Neural-network predictions (not simulated directly):

Crystal & Symmetry & Functional & Result \\
\hline
Ga$_3$Fe$_6$Ag$_3$Sb$_4$Te$_{22}$ & No. 45 & ML-r²SCAN and r²SCAN+rVV10 & electronic part of the relative permittivity (ε$_{el}$) 15.8 \\
K$_2$PdPuF$_8$ & No. 2 & ML-HSE06 & electronic part of the relative permittivity (ε$_{el}$) 2.30 \\
RbCaBiO$_3$ & No. 198 & ML-r2SCAN & ion-clamped dielectric constant (r²SCAN) 3.24 \\
Al2 Bi1 O6 Sb1 & P4/m & ML-HSE06 & electronic part of the relative permittivity (ε$_{el}$) 4.04 \\
K3RbSe2 & Ibam & ML-r2SCAN & ion-clamped dielectric constant (r²SCAN) 3.10 \\
Sr$_5$BaTe$_6$ & No. 12 & ML-HSE06 & electronic part of the relative permittivity (ε$_{el}$) 5.32 \\
strontium cadmium oxide SrCdO2 & R-3m & ML-r2SCAN & ion-clamped dielectric constant (r²SCAN) 4.22 \\
LiScAgBiO4 & P-3m1 & ML-HSE06 & electronic part of the relative permittivity (ε$_{el}$) 5.02 \\
Na$_4$TeO$_5$ & No. 2 & ML-HSE06 & electronic part of the relative permittivity (ε$_{el}$) 2.79 \\
LiSrVSe$_4$ & No. 82 & ML-r2SCAN & ion-clamped dielectric constant (r²SCAN) 6.73 \\
Ta$_2$O$_5$ & No. 150 & ML-HSE06 & electronic part of the relative permittivity (ε$_{el}$) 4.72 \\
AuAsO$_4$ & No. 15 & ML-HSE06 & electronic part of the relative permittivity (ε$_{el}$) 3.53 \\
Ac$_3$Sc$_2$SbSe$_3$O$_6$ & No. 169 & ML-r2SCAN & ion-clamped dielectric constant (r²SCAN) 6.10 \\
HoAcSnO$_5$ & No. 15 & ML-HSE06 & electronic part of the relative permittivity (ε$_{el}$) 3.60 \\
CsRhP2S7 & C2 & ML-r2SCAN & ion-clamped dielectric constant (r²SCAN) 5.25 \\
Tm$_4$ZnHgS$_8$ & No. 155 & ML-r2SCAN & electronic part of the relative permittivity (ε$_{el}$) 6.33 \\